# Learned estimates of DFT results for known or invented materials (not simulated directly)

Calculations on the cubic TiRu(100)/antifluorite K2Te(111) interface with ML-r2SCAN+rVV10 (remark: this method failed a lab check) yield an interfacial work of separation of 0.84 J/m2.
Calculations on the hexagonal NbSi2(0001)/hexagonal K3Sb(0001) interface with ML-r2SCAN+rVV10 (remark: this method failed a lab check) yield an interfacial work of separation of 0.70 J/m2.